Rough figures, taken from calculations and perturbed at random.

The approximate r²SCAN prediction for the three-dimensional migration energy of In(i) migration in diamond-cubic Si (singly positive) is about 1.43 eV.
We report the approximate r²SCAN three-dimensional migration energy for O(i) migration in hcp Ti as about 2.4 eV.
With approximate r²SCAN, the three-dimensional migration energy for Zr(i) migration in zinc blende GaSb (doubly positive, unpaired electrons: 2) (remark: If the spin changes on the way, to 0 unpaired electrons, the barrier in r2SCAN could be as low as 1.59 eV) is 2.15 eV.
In approximate r²SCAN, the three-dimensional migration energy associated with N migration by the vacancy mechanism in Si (Fd-3m, diamond-cubic, on Si's site, paired with a vacancy of Si, charge -1, unpaired electrons: 2) is about 2.59 eV.
Approximate r²SCAN | vacancy-assisted diffusion of substitutional W on Mo sites in bcc Mo | three-dimensional migration energy | 1.84 eV
The migration energy barrier E_m parallel to the (0 0 1) plane that approximate r²SCAN assigns to Au migration by the interstitial mechanism in La2O3 (P-3m1, hexagonal, charge -1) (remark: In r2SCAN a form with the displaced host atom further from the guest, or the host further rearranged, lies up to 0.2 eV below the lowest compact form) is about 0.8 eV.
With the approximate HSE functional, the three-dimensional migration energy for Co(i) migration in zinc blende BN (net charge 0, unpaired electrons: 1) works out to 0.85 eV.
